Estimated by a model fitted to DFT

Fm-3m Na2O(110) with a Pm-3n Nb3Au(110) overlayer by ML-r²SCAN+rVV10 (remark: this method failed a lab check: work of separation) → interfacial work of separation 2.16 J m⁻²
R-3m Ba3As2O8(0001) with a P63/mmc Hf(0001) overlayer by ML-r²SCAN+rVV10 (remark: this method failed a lab check: work of separation) → interfacial work of separation 0.57 J m⁻²